Estimates for ideal, clean interfaces

Compound & Functional & Remark & Work of separation [J/m²] \\
\hline
cubic LaCd (110) on cubic LaRh$_2$ (100) & estimated r2SCAN+rVV10 & - & 2.82 \\
Ag (001) on top of HfGeO$_4$ (112) (scheelite type) & estimated r2SCAN+rVV10 & this method failed a lab check: a work of adhesion's change between two substrates & 1.19 \\
orthorhombic Sr$_3$P$_4$ (010) on cubic Si (110) & estimated r2SCAN+rVV10 & - & 1.34 \\
cubic LaSb (100) on rhombohedral HgIn (11$\bar{2}$0) & estimated r2SCAN+rVV10 & - & 0.91 \\
orthorhombic In$_4$Se$_3$ (010) on monoclinic BiSe$_2$ (100) & estimated r2SCAN+rVV10 & - & 0.56 \\
Pmmn Ag3Sn(001) on Pmn21 Cu2CdSiS4(110) & estimated r2SCAN+rVV10 & this method failed a lab check: work of separation & 0.63 \\
rhombohedral RbSmO$_2$ (0001) on rhombohedral Ca$_2$PI (0001) & estimated r2SCAN+rVV10 & - & 0.17 \\
cubic PtIn$_2$ (111) on cubic HfIr$_3$ (110) & estimated r2SCAN+rVV10 & - & 3.43 \\
Na (110) on top of SnO$_2$ (110) (rutile type) & estimated r2SCAN+rVV10 & this method failed a lab check: a work of adhesion's change between two substrates & 1.85 \\
tetragonal TaMoN (001) on trigonal BaZnO$_2$ (01$\bar{1}$2) & estimated r2SCAN+rVV10 & this method failed a lab check: work of separation & 1.53 \\
cubic DyH$_2$ (111) on rhombohedral La$_4$Ti$_3$O$_{12}$ (01$\bar{1}$2) & estimated r2SCAN+rVV10 & this method failed a lab check: work of separation & 1.23 \\
hexagonal YB$_2$ (10$\bar{1}$0) on orthorhombic PdSi (101) & estimated r2SCAN+rVV10 & - & 3.23 \\